Estimates from a network trained on simulations for known or invented materials

| Crystal | Space group | Case | Theory | Remark | Result |
|---|---|---|---|---|---|
| CuMgVO4 | Cmcm | O monovacancy (v_O) | ML-r2SCAN with HSE06 band edges | further charges may be stable | ε(+/0) − E_v 1.5 eV |
| caesium calcium bromide (210) surface | Pnma | from the bulk band edges | ML-r2SCAN+rVV10 | - | ionization potential (IP) 7.1 eV |
| Pd(110) contact to monolayer antimonene | - | - | ML-r2SCAN+rVV10 | - | unrelaxed work of adhesion 3.1 J/m^2 |
| titanium orthosilicate | Cmmm | Ti antisite on the Si site (TiSi) | ML-HSE06 | further charges may be stable | ε(+/0) − E_v 0.1 eV |
| Mo2C(110) with a Nb(110) overlayer | - | - | ML-r2SCAN+rVV10 | this method failed a lab check | work of interfacial separation per unit area 4.6 J/m^2 |
| tetragonal Ti5Si4(001) contact on monoclinic HgCdO2(11-1) | - | - | ML-r2SCAN+rVV10 with HSE06 band edges | this method failed a lab check | n-type Schottky barrier height -0.1 eV |
| amorphous Pb75Hf25 oxide | - | - | ML-r2SCAN+rVV10 | a learned potential made the glass | formation energy relative to the pure elements -2.0 eV/atom |
| Cu3PbO4 | Cm | - | ML-r²SCAN | - | modulus of rigidity (G) 22 GPa |